Rough figures, taken from calculations and perturbed at random.

Based on approximate r2SCAN meta-GGA, the segregation energy from bulk Si₀.₅Ge₀.₅ for substitutional S on Ge or Si sites at the Si₀.₅Ge₀.₅/Si(001) interface (sheet concentration of 0.84×10¹⁴ atoms/cm²) (remark: the alloy is an ordered stand-in) is estimated at -0.06 eV.
Next is interstitial Cl at the Si₀.₅Ge₀.₅/Si(111) interface (sheet concentration of 1.95×10¹⁴ atoms/cm²) (remark: the alloy is an ordered stand-in), where approximate r2SCAN meta-GGA puts the segregation energy from bulk Si₀.₅Ge₀.₅ at 0.05 eV.
For the segregation energy from bulk Si₀.₅Ge₀.₅ of interstitial Li at the Si₀.₅Ge₀.₅/Si(111) interface (sheet concentration of 1.95×10¹⁴ atoms/cm²) (remark: the alloy is an ordered stand-in), approximate r2SCAN meta-GGA yields about 0.01 eV.
For interstitial copper at the interface of germanium grown on (001)-oriented Si₀.₂₅Ge₀.₇₅ (sheet concentration of 1.59×10¹⁴ atoms/cm²) (remark: another sort of site lies lower; the alloy is an ordered stand-in), approximate HSE06 hybrid DFT gives the segregation energy from bulk Si₀.₂₅Ge₀.₇₅ as about 0.11 eV.
The approximate r2SCAN meta-GGA segregation energy from bulk Si₀.₅Ge₀.₅ for B_Ge or B_Si at the Si₀.₅Ge₀.₅/Ge(001) heterointerface (sheet concentration of 1.55×10¹⁴ atoms/cm²) (remark: the alloy is an ordered stand-in) is -0.16 eV.
Modelling B_Ga or B_In at the In₀.₅Ga₀.₅P/GaAs(001) interface (sheet concentration of 0.78×10¹⁴ atoms/cm²) with approximate r2SCAN meta-GGA, one finds that the segregation energy from bulk GaAs is -0.01 eV.
Within approximate HSE06 hybrid DFT, the segregation energy from bulk In₀.₅Ga₀.₅P for arsenic substituted for phosphorus at the interface of In₀.₅Al₀.₅P grown on In₀.₅Ga₀.₅P(001) (sheet concentration of 1.55×10¹⁴ atoms/cm²) comes to -0.02 eV.
The short answer is that the approximate HSE06 hybrid DFT E_seg (from bulk Si) for interstitial Cu at the Si₀.₇₅Ge₀.₂₅/Si(001) interface (sheet concentration of 1.69×10¹⁴ atoms/cm²) (remark: the alloy is an ordered stand-in) is 0.0 eV.
For the segregation energy from bulk AlN for In_Al or In_Ga at the AlN/GaN(0001) interface (sheet concentration of 2.85×10¹⁴ atoms/cm²), the approximate HSE06 hybrid DFT value is about 0.1 eV.
[approximate r2SCAN meta-GGA] The E_seg (from bulk Si) for substitutional S on Ge or Si sites at the Si₀.₇₅Ge₀.₂₅/Si(001) interface (sheet concentration of 1.69×10¹⁴ atoms/cm²) (remark: the alloy is an ordered stand-in) is about -0.11 eV.
